Machine-learning estimates, not calculations

ZrS<sub>3</sub> (001)/RuSb<sub>2</sub> (010) junction / ML-predicted r2SCAN+rVV10 / W<sub>sep</sub> 0.3 J/m2
TiTc (110)/WSi<sub>2</sub> (001) junction / ML-predicted r2SCAN+rVV10 / W<sub>sep</sub> 4.8 J/m2
Cmcm HfGe2(010) on P63/mcm Ti5Si3(10-10) / ML-predicted r2SCAN+rVV10 / W<sub>sep</sub> 3.8 J/m2
YGe<sub>3</sub> (001)/RbDyS<sub>2</sub> (0001) junction / ML-predicted r2SCAN+rVV10 (remark: this method failed a lab check: work of separation) / W<sub>sep</sub> 0.3 J/m2